# ML estimates (not simulated directly)

ML-r²SCAN predicts that V3Ru2Rh in P4/mmm has an interband ε2 (0.75 eV) of 53.

ML-r²SCAN gives RuNi7 in Fm-3m an interband ε2 (0.75 eV) of 78.

ML-r²SCAN gives Ta3AsSe2 in P-62m an interband ε2 (0.75 eV) of 30.6.

ML-r²SCAN gives Y2InGa3Co2Au11 in Cmmm an interband ε2 (0.75 eV) of 62.

ML-r²SCAN gives Te2AuZn3 in P4/mmm an interband ε2 (0.75 eV) of 10.2.

ML-r²SCAN predicts that La24GaNi5BPd5 in P2_1/m has an interband ε2 (0.75 eV) of 56.

ML-r²SCAN gives ZrBSi in Pnma an interband ε2 (0.75 eV) of 27.9.

ML-r²SCAN predicts that AgNiMgSr in R3m has an interband ε2 (0.75 eV) of 34.5.

ML-r²SCAN predicts that Sn4Ti4Hf in I4/m has an interband ε2 (0.75 eV) of 38.6.

ML-r²SCAN predicts that Y4As3Se in I4/mmm has an interband ε2 (0.75 eV) of 0.81.

ML-r²SCAN predicts that Ba6Al6Zn3NiPd7 in P-6m2 has an interband ε2 (0.75 eV) of 40.1.

ML-r²SCAN predicts that Rh2Sc2Y in I4/mmm has an interband ε2 (0.75 eV) of 39.2.

ML-r²SCAN predicts that PdRu4Hf5 in P4/mmm has an interband ε2 (0.75 eV) of 40.2.

ML-r²SCAN predicts that V3ZrC in Pnma has an interband ε2 (0.75 eV) of 51.0.

ML-r²SCAN gives Fe4V3Al2Ta in R-3m an interband ε2 (0.75 eV) of 33.6.

ML-r²SCAN predicts that LaZn3In in I4mm has an interband ε2 (0.75 eV) of 30.6.

ML-r²SCAN predicts that AgMg4Y in Pmma has an interband ε2 (0.75 eV) of 52.

ML-r²SCAN gives Ho5RhPb3 in P63/mcm an interband ε2 (0.75 eV) of 38.6.

ML-r²SCAN gives BiIrBa4 in I4/mcm an interband ε2 (0.75 eV) of 13.9.

ML-r²SCAN gives Fe8Cr2AlTa5 in P-3m1 an interband ε2 (0.75 eV) of 61.

ML-r²SCAN predicts that Zn8AgPd4 in P6_322 has an interband ε2 (0.75 eV) of 52.

ML-r²SCAN gives NiNbSi in P-62m an interband ε2 (0.75 eV) of 37.1.

ML-r²SCAN predicts that Sc4As2PS in P2/m has an interband ε2 (0.75 eV) of 1.45.

ML-r²SCAN gives IrAu5V6 in Immm an interband ε2 (0.75 eV) of 43.2.

ML-r²SCAN predicts that BaSrAu4 in Immm has an interband ε2 (0.75 eV) of 13.4.

ML-r²SCAN predicts that BiSn2Al3Sr3 in C2/m has an interband ε2 (0.75 eV) of 18.2.

ML-r²SCAN gives Al3Sr2Ge4 in Cmce an interband ε2 (0.75 eV) of 40.8.

ML-r²SCAN gives Zr2AsB in R-3m an interband ε2 (0.75 eV) of 18.0.

ML-r²SCAN predicts that AlAu7Mg4 in P-3m1 has an interband ε2 (0.75 eV) of 55.

ML-r²SCAN predicts that Al2Au4Mg2Ca3 in P-3m1 has an interband ε2 (0.75 eV) of 42.7.

ML-r²SCAN predicts that GaAu2Ca2 in C2/m has an interband ε2 (0.75 eV) of 53.

ML-r2SCAN+rVV10 gives Y2SbSe in Pmmn an interband ε2 (0.75 eV) of 6.0.